Learned estimates of DFT results (not first-principles results).

Calculations on amorphous Te79Ni21 oxide with ML-r²SCAN (remark: a learned potential made the glass) yield a static dielectric constant of 20.2.

Calculations on CaAl2C2 (P-3m1) with ML-r²SCAN yield a hole mass of 0.60 m_e.

Calculations on a FeTi3O8(001) slab (Immm) with an ML model of the study of adsorption in HSE06+D4 (starting from r²SCAN's structures) yield an adsorption energy of H by HSE06+D4 of -2.10 eV.

With ML-r²SCAN+rVV10 with HSE06 band edges, we obtain for single-layer WS2 supported on Mo (111) (remark: this method failed a lab check) an electron barrier of 0.67 eV.